{"formula": "amorphous Ta/Mg/Hf-doped La2O3 (15 cation % Ta, 4 cation % Mg and 4 cation % Hf)", "xc": "ML-r2SCAN with HSE06's shift", "remark": "a learned potential made the glass; this method failed a lab check", "predicted Eg (Tauc) [eV]": 5.04}
{"formula": "NaIMo2O8", "sg": "No. 148", "xc": "ML-DFT (r2SCAN)", "ΔEf [eV atom⁻¹]": -1.63}
{"formula": "K4Ba7Ag3Sb5", "sg": "No. 60", "xc": "ML-r2SCAN and r2SCAN+rVV10", "static relative permittivity": 17.0}
{"formula": "Ni(001)–B-terminated ScB2(11−21) (aluminium diboride type) interface", "xc": "ML-r2SCAN+rVV10", "remark": "this method failed a lab check", "work of interfacial separation per unit area [J m⁻²]": 4.89}